{"compound": "Sc7MoN8", "space_group": "R-3m", "method": "ML-r²SCAN", "remark": "without LO-TO splitting", "highest optical phonon frequency at Γ [cm⁻¹]": 651}
{"compound": "monolayer Bi2Se3 on Rh(111)", "method": "ML-r²SCAN+rVV10", "unrelaxed separation energy per unit area [J/m²]": 1.67}
{"compound": "trigonal InGeTe3", "space_group": "#162", "system": "Cl_Te", "method": "ML-r²SCAN+rVV10 with HSE06 band edges", "remark": "further charges may be stable", "ε(+/0) − Ev [eV]": 0.96}
{"compound": "monoclinic VCrB8 (001) surface", "space_group": "#10", "method": "ML-r²SCAN+rVV10", "surface energy [J/m²]": 2.83}
{"compound": "BaSnO3–KTaxNb1−xO3 (x = 0.5) heterointerface on YLuO3(001)", "method": "an ML model of a dielectric-dependent hybrid + spin-orbit coupling", "remark": "this method failed a lab check", "valence band discontinuity ΔEv (positive if higher in BaSnO3) [eV]": -0.53}
{"compound": "orthorhombic FeCoAl12", "space_group": "#38", "method": "ML-r²SCAN", "estimated band-gap energy [eV]": 0.00}
{"compound": "ZnS(001)/VN interface", "method": "ML-r²SCAN", "interface energy [J/m²]": 0.67}
{"compound": "V3Be/a-ZrO2 interface, with 2 interfacial O atoms per nm²", "method": "ML-r²SCAN", "remark": "a learned potential made the glass; this method failed a lab check", "effective metal work function [eV]": 3.89}
{"compound": "single-layer BiOBr/Ti2CCl2 interface", "method": "ML-r²SCAN+rVV10", "unrelaxed separation energy per unit area [J/m²]": 0.22}
{"compound": "O-terminated diamond(100)/NbO interface", "method": "ML-r²SCAN", "interface energy [J/m²]": -5.65}
{"compound": "glassy GaScON (27.8 at.% Ga, 13.1 at.% Sc, 55 at.% O and 4.1 at.% N)", "method": "ML-r²SCAN", "remark": "a learned potential made the glass", "per-atom formation energy [eV per atom]": -2.53}
{"compound": "amorphous SiO2/HfO2 stack with an oxide layer whose cations are 75% holmium and 25% niobium", "method": "ML-r²SCAN", "remark": "a learned potential made the glass; this method failed a lab check; the HfO2 is largely crystalline", "ΔVt [V]": -0.228}
{"compound": "orthorhombic La5Si3GeRu", "space_group": "#25", "method": "ML-r²SCAN", "formation energy from the elements [eV per atom]": -0.73}
{"compound": "trigonal LaCoCO6", "space_group": "#149", "method": "ML-HSE", "high-frequency dielectric constant": 4.54}
{"compound": "NaBiO3(0001) grown on CaSO4(010)", "method": "ML-r²SCAN+rVV10", "remark": "this method failed a lab check", "ideal work of separation (W_sep) [J/m²]": 0.32}
{"compound": "I4/mmm K2MgH4(001) on Pnna BiNbO4(010)", "method": "ML-r²SCAN+rVV10 with HSE06 band edges", "valence band discontinuity ΔEv (positive if higher in K2MgH4) [eV]": 0.93}
{"compound": "Sc2Sn", "space_group": "Pnma", "method": "ML-r²SCAN", "plasma frequency ωp [eV]": 1.74}
{"compound": "monoclinic NbAsS5", "space_group": "#15", "method": "ML-r²SCAN and HSE06", "high-frequency dielectric constant": 6.07}
{"compound": "La2ZnP4", "space_group": "P-4m2", "system": "(001) surface", "method": "ML-r²SCAN+rVV10", "surface energy [J/m²]": 1.00}
{"compound": "rhombohedral LiCa2CuSeS2 (10-17) surface", "space_group": "#160", "method": "ML-r²SCAN+rVV10", "valence band maximum below the vacuum level [eV]": 4.04}
{"compound": "AlGaAs2(110)/YIr interface", "method": "ML-r²SCAN with HSE06 band edges", "remark": "this method failed a lab check", "φBn [eV]": 0.74}
{"compound": "Hf3Rh2CuZn3", "space_group": "P-62m", "method": "ML-r²SCAN", "elastic shear modulus [GPa]": 51}
{"compound": "rhombohedral ordered CaSe0.5S0.5", "space_group": "#166", "method": "ML-r²SCAN+rVV10", "hole mass [m_0]": 0.79}
{"compound": "BaSi2", "space_group": "Pnma", "system": "at 300 K", "method": "ML-r²SCAN", "isotopically pure lattice thermal conductivity [W m-1 K-1]": 1.45}